Values estimated by a neural network for materials that may not exist (not simulated directly).

According to ML-DFT-r2SCAN, Al8 Au5 Ba6 Ge9 Pt18 Y4 (#119) has a real part of the dielectric function at 633 nm of 0.
According to ML-DFT-r2SCAN, Fe5 Mo1 (#123) has a real part of the dielectric function at 633 nm of -1.
According to ML-DFT-r2SCAN, Ga1 Ge1 Ta3 (#65) has a real part of the dielectric function at 633 nm of 4.
According to ML-DFT-r2SCAN, Ge1 La1 Ni1 Zn2 (#44) has a real part of the dielectric function at 633 nm of 0.
At the ML-DFT-r2SCAN level, P4 Pd7 Rh3 (#12) shows a real part of the dielectric function at 633 nm of -1.
At the ML-DFT-r2SCAN level, Ag4 In7 La3 (#12) shows a real part of the dielectric function at 633 nm of -7.
According to ML-DFT-r2SCAN, Co4 Pt6 Sr1 (#121) has a real part of the dielectric function at 633 nm of -5.
According to ML-DFT-r2SCAN, S4 V3 (#12) has a real part of the dielectric function at 633 nm of 9.
According to ML-DFT-r2SCAN, Mg2 Nb18 Nd1 Sn18 (#191) has a real part of the dielectric function at 633 nm of 3.
At the ML-DFT-r2SCAN level, Ni3La2Se2 (Pnna) shows a real part of the dielectric function at 633 nm of 5.
At the ML-DFT-r2SCAN level, Ba1 Co2 In1 Si1 (#129) shows a real part of the dielectric function at 633 nm of -3.
According to ML-DFT-r2SCAN, F6 Hg1 Na1 Rb2 (#225) has a real part of the dielectric function at 633 nm of 2.